Estimates, from a fitted model

Columns: ML-estimated volume per atom V₀ [Å³]; ML-estimated bulk modulus [GPa]; ML-estimated melting point [K]; ML-estimated thermal conductivity λ [W/(m K)]; ML-estimated Debye temperature θ_D [kelvins]
BaLaB5O10 | 11.54 80 1390 2.86 454
CaFeSn | 22.8 60 1326 2.77 270
Na3P2H10NCl2O11 | 11.20 27.8 629 1.24 369
Li2Sm2B2TeO10 | 11.43 116 1632 2.10 460
Y0.01La0.99Sb | 34.1 62 2194 2.96 227
Na3Sb2As5W3O26 | 13.66 47.3 1075 2.21 323
K3GaP2 | 30.2 22.6 997 1.65 233
Rb7BaSb2Fe15O30 | 14.98 82 1490 2.48 360
BaCu(IO3)4 | 16.02 35.5 844 1.24 235
Mg3P4H48N2S30 | 14.69 13.2 502 1.42 254
KCdSbS3 | 26.8 22.9 883 0.80 187
La3Ti5In15S37 | 21.9 56 1234 0.69 280
TbMn0.8Ga0.2O3 | 11.70 176 1992 2.54 447
SrOs2Ga2 | 19.14 114 1598 16.0 251
NiAl7Cl12 | 25.5 16.0 561 1.39 217
Cu6SiMoSe8 | 21.0 57 1160 1.87 237
Dy3RuCl3 | 24.8 50 1401 1.60 224
TaSiNi | 13.33 217 2095 10.1 412
Pr2CrGe2 | 22.3 82 1653 1.94 274
Eu0.8Sc0.9Nd0.2Sb | 27.9 54 1853 2.12 230
Y2Mg3Sb4Te12 (C2/m) | 31.0 34.8 1087 0.75 191
NdTmCoSeO3 | 15.31 108 1895 2.31 324
Y3CoAlS7 | 20.3 70 1610 1.48 333
CuH10C4BrN2 | 10.09 14.7 436 1.65 276
K2Eu2O3 (Pnma) | 20.3 50 1494 1.98 284
NaBeP (P6_3/mmc, no. 194) | 17.27 48.6 1445 15.6 523
H5PAl4N2O3 | 11.68 41.9 1070 4.68 510
K0.8Na0.2S | 29.0 21.0 824 0.99 246
Er6Te2Os | 25.9 69 1825 1.18 189
Lu2Bi3S11 | 23.2 47.8 1220 1.09 207
Li3Eu3CrI12 | 36.2 17.4 800 0.58 133
YTaF8 | 13.72 40.7 843 1.85 321